Estimates for ideal, clean interfaces

{"formula": "In (001)/Mo (111) stack", "xc": "surrogate r²SCAN+rVV10", "work of separation [J/m²]": 2.89}
{"formula": "Fe3Si (110)/AlInP2 (100) [zincblende (110)] stack", "xc": "surrogate r²SCAN+rVV10", "remark": "this method failed a lab check: work of separation", "work of separation [J/m²]": 2.36}